Estimates, from a fitted model

Columns: ML-estimated band gap [electronvolts]; ML-estimated Debye temperature [K]; ML-estimated total thermal conductivity [W/(m K)]; ML-estimated highest phonon frequency [cm⁻¹]
Rb0.1Cs0.9Cl | 7.96, 170, 0.66, 120
Ba$_{0.6}$Ca$_{1.4}$O$_4$Si | 6.85, 490, 2.56, 980
Ca0.95Ba0.05Se | 4.01, 310, 6.2, 210
Tl0.2In1.8Se2.8 | 1.72, 180, 0.72, 240
NdN$_5$Ti$_3$ (space group P2$_1$2$_1$2$_1$) | 1.18, 610, 5.4, 780
Li$_2$V$_3$O$_8$ | 1.20, 450, 2.39, 960
K$_3$Cd$_2$Br$_7$ (space group I4/mmm) | 4.08, 160, 0.64, 190
PrTlS$_2$ | 2.01, 200, 1.19, 240
K$_2$Eu$_2$Ti$_3$O$_{10}$ | 2.87, 480, 2.68, 780
RbTiTaO$_5$ | 3.40, 410, 1.78, 970
NbAg3Se4 | 2.05, 160, 0.99, 290
KYO$_2$ | 6.05, 460, 6.6, 470
K2CuP | 1.51, 230, 1.82, 360
potassium rubidium bismuth chloride KRb2BiCl6 | 3.28, 160, 0.51, 260
Li0.8Na3.2I2O (space group I4/mmm) | 3.93, 220, 0.97, 440
CeFe0.98Al0.02W3O12 | 2.41, 350, 2.16, 980
KRhSe$_2$ | 1.18, 260, 2.72, 230
K$_2$AgPS$_4$ | 2.79, 210, 0.65, 590
GeP$_2$S$_6$ | 2.78, 200, 2.84, 610
Sr$_3$S$_4$ | 2.61, 290, 1.68, 360
CdAg$_2$GeSe$_4$ | 1.42, 180, 0.55, 280
CrCd3Te2O10 | 2.53, 390, 2.17, 780
ScGa$_3$B$_4$O$_{12}$ | 5.80, 680, 6.4, 1300
CoN$_{1.5}$S$_{0.5}$ | 1.38, 560, 20.9, 920